Surrogate-model predictions for possibly hypothetical materials (not simulated directly):

We ran ML-DFT (r2SCAN) on trigonal Ba3As2O8 (No. 164) and found that its mass per unit volume is 5.41 g/cm^3.